Calculated results with some random noise added

Interstitial Cu with N at a site normally held by O as its nearest neighbour in baddeleyite-type HfO2 was studied in approximate HSE06, where its E(+2/+1) − E_VBM equals 1.39 eV. Within approximate HSE06, interstitial H next to one Al atom in place of a host In atom in bixbyite In2O3 (Ia-3) is found to have a neutral binding energy of -0.38 eV. Be on Si's site next to Ge on Si's site in 4H-SiC (P63mc) was studied in approximate HSE06, where its reaction energy gain for Be_Si(-1) + Ge_Si(0) → Be_Si–Ge_Si(-1) equals 0.29 eV.